Machine-learning estimates, not calculations

{"formula": "orthorhombic silver copper sulfide (010) grown on cubic lithium sulfide (110)", "xc": "surrogate r2SCAN+rVV10", "work of separation [J/m²]": 0.64}
{"formula": "cubic gallium nitride (110) grown on cubic strontium fluoride (110)", "xc": "surrogate r2SCAN+rVV10", "work of separation [J/m²]": 0.77}
{"formula": "Pm-3m ScPd3(110) on P21/c Ba3As14(010)", "xc": "surrogate r2SCAN+rVV10", "remark": "this method failed a lab check: work of separation", "work of separation [J/m²]": 1.93}
{"formula": "cubic V3Sn (110) grown on orthorhombic lanthanum yttrium oxide (001)", "xc": "surrogate r2SCAN+rVV10", "remark": "this method failed a lab check: work of separation", "work of separation [J/m²]": 2.4}
{"formula": "tetragonal copper dialuminide (101) grown on orthorhombic indium(I) iodide (010)", "xc": "surrogate r2SCAN+rVV10", "remark": "this method failed a lab check: work of separation", "work of separation [J/m²]": 0.65}
{"formula": "hexagonal Zr5Si3 (10-10) grown on tetragonal Nb3B2 (110)", "xc": "surrogate r2SCAN+rVV10", "work of separation [J/m²]": 4.95}
{"formula": "orthorhombic nickel diantimonide (010) grown on cubic TiRu (100)", "xc": "surrogate r2SCAN+rVV10", "work of separation [J/m²]": 2.98}
{"formula": "R-3m Sr3V2O8(0001) on P-3m1 ZrS2(0001)", "xc": "surrogate r2SCAN+rVV10", "work of separation [J/m²]": 0.31}
{"formula": "rhombohedral PtCoO2 (0001) grown on trigonal zirconium disulfide (0001)", "xc": "surrogate r2SCAN+rVV10", "remark": "this method failed a lab check: work of separation", "work of separation [J/m²]": 2.54}
{"formula": "cubic rubidium iodide (110) grown on orthorhombic gadolinium orthogallate (100)", "xc": "surrogate r2SCAN+rVV10", "work of separation [J/m²]": 0.62}
{"formula": "P63/mmc YSF(0001) on R-3m Bi2Se3(0001)", "xc": "surrogate r2SCAN+rVV10", "work of separation [J/m²]": 0.3}
{"formula": "cubic HfW2 (111) grown on hexagonal titanium aluminum carbide 312 (0001)", "xc": "surrogate r2SCAN+rVV10", "work of separation [J/m²]": 5.66}
{"formula": "Cmcm ZrSi(010) on P21/c XeF3(11-1)", "xc": "surrogate r2SCAN+rVV10", "remark": "this method failed a lab check: work of separation", "work of separation [J/m²]": 4.39}
{"formula": "hexagonal Zr2InN (0001) grown on orthorhombic molybdenum digermanide (001)", "xc": "surrogate r2SCAN+rVV10", "work of separation [J/m²]": 3.88}
{"formula": "P63mc CdSe(0001)A on R-3m Sb2Te3(0001)", "xc": "surrogate r2SCAN+rVV10", "work of separation [J/m²]": 0.26}
{"formula": "hafnium oxide (111) (baddeleyite type) covered by AgMg (110)", "xc": "surrogate r2SCAN+rVV10", "remark": "this method failed a lab check: a work of adhesion's change between two substrates", "work of separation [J/m²]": 0.94}
{"formula": "tetragonal MnPd (110) grown on cubic trichromium silicide (110)", "xc": "surrogate r2SCAN+rVV10", "work of separation [J/m²]": 4.2}
{"formula": "orthorhombic calcium titanate (100) grown on orthorhombic gadolinium aluminate (100)", "xc": "surrogate r2SCAN+rVV10", "work of separation [J/m²]": 2.96}
{"formula": "Rh(001) on NbSi2(0001) (C40 structure)", "xc": "surrogate r2SCAN+rVV10", "remark": "this method has passed no lab check, and failed one on pairs that react", "work of separation [J/m²]": 5.28}
{"formula": "P-4m2 InGaP2(112) [zincblende (110)] on I-42d CuInSe2(110)", "xc": "surrogate r2SCAN+rVV10", "work of separation [J/m²]": 1.39}
{"formula": "monoclinic zinc tungstate (010) grown on trigonal gallium arsenate (01-12)", "xc": "surrogate r2SCAN+rVV10", "work of separation [J/m²]": 0.58}
{"formula": "cubic LaPt2 (100) grown on tetragonal diplatinum silicide (100)", "xc": "surrogate r2SCAN+rVV10", "work of separation [J/m²]": 2.87}
{"formula": "Ta-terminated CuAl2-type ditantalum boride (001) covered by aluminum (111)", "xc": "surrogate r2SCAN+rVV10", "remark": "this method has passed no lab check, and failed one on pairs that react", "work of separation [J/m²]": 3.6}
{"formula": "cubic silver (100) grown on tetragonal BST50 (110) [perovskite (100)]", "xc": "surrogate r2SCAN+rVV10", "remark": "this method failed a lab check: work of separation", "work of separation [J/m²]": 1.16}
{"formula": "rhombohedral MoB2-type molybdenum diboride (10−14) covered by platinum (111)", "xc": "surrogate r2SCAN+rVV10", "remark": "this method has passed no lab check, and failed one on pairs that react", "work of separation [J/m²]": 4.01}
{"formula": "tetragonal PZT 50/50 (110) [perovskite (100)] grown on cubic zinc ferrite (100)", "xc": "surrogate r2SCAN+rVV10", "work of separation [J/m²]": 2.13}
{"formula": "cubic zirconia (110) grown on indium monoselenide (0001) (P-6m2)", "xc": "surrogate r2SCAN+rVV10", "work of separation [J/m²]": 0.47}
{"formula": "cubic VTc (110) grown on rhombohedral thallium bismuth sulfide (01-12)", "xc": "surrogate r2SCAN+rVV10", "remark": "this method failed a lab check: work of separation", "work of separation [J/m²]": 2.29}
{"formula": "P-6m2 TaN(10-10) on Fm-3m Rh2P(110)", "xc": "surrogate r2SCAN+rVV10", "work of separation [J/m²]": 1.89}
{"formula": "Ti-terminated 211 MAX-type Ti2AlN (0001) covered by CuAu (101)", "xc": "surrogate r2SCAN+rVV10", "remark": "this method has passed no lab check, and failed one on pairs that react", "work of separation [J/m²]": 4.33}
{"formula": "orthorhombic platinum digermanide (110) grown on rhombohedral PdCoO2 (01-12)", "xc": "surrogate r2SCAN+rVV10", "work of separation [J/m²]": 1.48}
{"formula": "orthorhombic FeAl3Si2 (001) grown on rhombohedral trinickel diselenide (10-11)", "xc": "surrogate r2SCAN+rVV10", "work of separation [J/m²]": 2.5}